Estimates, from a fitted model

The ML-estimated ionization energy of PtVS<sub>3</sub> at room temperature is 6.2 electron volts.